Estimates, from a fitted model

# ML-estimated energy gap [electron volts]; ML-estimated formation energy [eV atom⁻¹]; ML-estimated volume per atom [Å³]; ML-estimated melting point [K]
MnFeSCl | 2.4 -0.96 18.95 1200
NaGeAs | 0.9 -0.35 23.6 910
Li2GeO6S | 6.4 -2.02 10.74 1100
NiTbBaO3 | 1.7 -2.76 14.95 1900
GdSbTeSe2 | 0.52 -1.06 28.2 1300
Y0.02Bi1.98O3 | 3.0 -1.24 16.55 1200
K0.94Cs0.06I3 | 1.7 -0.85 44.2 530
Sr2NCu2(SO)2 | 1.5 -1.40 15.95 1200